1. Ce2ThO6 (cerium thorium oxide) (No. 71): ML-DFT-HSE06 index of refraction 2.3
2. Sc-Ru-Cu compound Sc4RuCu2 (No. 166): ML-DFT-r2SCAN ΘD 326 K
3. Y-Mg-Ga compound Y2Mg6Ga3 (No. 189): ML-DFT-r2SCAN elastic stiffness constant C12 39 GPa
4. AlYSbSeS4 (No. 2): ML-r2SCAN+rVV10 predicted band gap volume deformation potential 2.6 eV